| formula | space group | case | theory | remark | defect formation energy E^f for a mid-gap Fermi level [eV] |
|---|---|---|---|---|---|
| AgIn5Se8 | P-42m | H interstitial, at the chemical potential limit most favorable to the defect | ML-r2SCAN+rVV10 with HSE06 band edges | further charges may be stable | 0.85 |